Estimates for ideal, clean interfaces

{"compound": "hexagonal PtSn(10-10) grown on cubic TiIr3(100)", "method": "surrogate r2SCAN+rVV10", "work of separation [J/m²]": 3.09}
{"compound": "cubic ZrIr3(100) grown on tetragonal AgAuF4(100)", "method": "surrogate r2SCAN+rVV10", "remark": "this method failed a lab check: work of separation", "work of separation [J/m²]": 4.03}
{"compound": "Im-3m V(100) on Im-3m Na(110)", "method": "surrogate r2SCAN+rVV10", "work of separation [J/m²]": 1.01}
{"compound": "face-centered cubic Ni(111) grown on orthorhombic Y3GaO6(110)", "method": "surrogate r2SCAN+rVV10", "remark": "this method failed a lab check: work of separation", "work of separation [J/m²]": 1.13}
{"compound": "α-Po(100) grown on cubic BaZrO3(100)", "method": "surrogate r2SCAN+rVV10", "remark": "this method failed a lab check: work of separation", "work of separation [J/m²]": 0.58}
{"compound": "cubic VH2(110) grown on cubic Fe(100)", "method": "surrogate r2SCAN+rVV10", "work of separation [J/m²]": 4.08}
{"compound": "β′-NbRu(101) grown on cubic ZrRu(100)", "method": "surrogate r2SCAN+rVV10", "work of separation [J/m²]": 4.95}
{"compound": "Fm-3m NaH(100) on I-42d AgAlSe2(110)", "method": "surrogate r2SCAN+rVV10", "work of separation [J/m²]": 0.48}